This document contains no calculations or measurements, only machine-learned estimates of what each named method would give. Some random noise has been added.

The estimated HSE06 data give the pair dissociation energy (energy needed to split the neutral pair into isolated neutral defects) for an extra C atom between lattice sites immediately neighbouring one B atom in an interstitial position in InP as 3.89 eV.
We report the estimated r2SCAN work of separation (relaxed, with the impurity staying on whichever surface gives the lower energy) for a layer of Co(0001) on a substrate of ζ-Fe2N-type Mo2C(101) with 13.0 N atoms per square nanometre sandwiched between them (remark: not checked against measurements) as 2.9 J/m².
Estimated segregation energy (dopant energy at the best interface site minus that inside the semiconductor) for a substitutional N atom at the buried interface of TiGa3 (relaxed from COD 1533859)-covered Si(001) (remark: an idealized interface) (estimated r2SCAN): -1.71 eV.
What does estimated HSE06 give for the binding energy (drop in energy from two distant neutral defects to one neutral pair) of Y occupying one N site paired with the N vacancy at nearest-neighbour distance in orthorhombic Si2N2O? 2.0 eV.
Estimated HSE06 predicts the defect binding energy (pair and separate parts all uncharged, positive means bound) for a complex of the Co interstitial and the Li_i defect at nearest-neighbour separation in bulk 2H-WSe2 to be 0.8 eV.
Q: What is the estimated HSE06 defect-pair binding energy (all species neutral, positive for attraction) for Sb on the Be sublattice directly beside one vanadium atom in an interstitial position in wurtzite BeO? A: -0.40 eV.
The estimated HSE06 functional places the pair binding strength (energy by which the neutral pair lies below its separate neutral constituents) for the O vacancy as a nearest neighbour of Fe on the Mg sublattice in MgO (Fm-3m) at about 1.72 eV.
If you need the work of separation for the interface between Na(110) and litharge-type SnO(001) containing Al at an areal density of 3.5 nm^-2 (remark: this method failed a lab check: a work of adhesion's change between two substrates), estimated r2SCAN+rVV10 gives about 0.33 J/m2.
Within estimated HSE06, the defect-defect binding energy for a single Fe interstitial paired with a single In atom replacing Al at nearest-neighbour distance in θ-Al2O3 (remark: all defects neutral) comes to 1.0 eV.
The estimated r2SCAN prediction for the dopant segregation energy of a single Au interstitial at the PdSn/Si(111) interface (remark: an idealized interface) is -3.0 eV.
We report the estimated r2SCAN segregation energy (minimum dopant energy over interface sites minus its energy within the semiconductor) for a substitutional Sn atom located at the SiGe(001)/amorphous Hf0.7Al0.3O1.59N0.18 boundary (remark: an idealized interface; a learned potential made the glass) as -0.25 eV.
Q: What is the estimated r2SCAN+rVV10 interfacial work of separation for Ir(001) bonded to Li2CO3(001) (zabuyelite structure) with Si at 6.8 atoms per nm² in between (remark: this method failed a lab check: a work of adhesion's change between two substrates)? A: 0.4 J/m².
In the case of Hf at a site normally held by C and substitutional Ba on the C site in adjacent positions in the diamond lattice, the neutral-pair binding energy from estimated HSE06 is 2.5 eV.
For the Rh(111)/SiO2(101) (α-cristobalite structure) interface after the addition of an amount of H equivalent to 0.83 ML (remark: not checked against measurements), estimated r2SCAN gives the separation energy per unit area (after relaxation, impurity kept on the side that minimizes the energy) as 0.1 J/m².
In this work, the complex binding energy (sum of the two neutral formation energies minus that of the neutral pair) for Sc2O3 with the Hf-on-Sc substitution sitting right next to one Pd atom in place of a host Sc atom at the estimated HSE06 level is 0.9 eV.
Note that the estimated HSE06 pairwise binding energy for the Se-on-Ge substitution and La at a site normally held by Si side by side in SiGe, ordered as zinc blende (the real alloy is random) (remark: all defects neutral) is 3.19 eV.
Checked the estimated r2SCAN segregation energy (best interface site versus semiconductor bulk, negative values favour pile-up) for Sb substituting for Si at the junction of Ag and SiGe(001) (remark: an idealized interface) and got -1.0 eV.
